Output of a DFT surrogate for materials that may not exist.

| Compound | Symmetry | Theory | Estimated Eg^dir [eV] |
|---|---|---|---|
| KMn2(PO4)3 | P213 | ML-r2SCAN+U | 1.7 |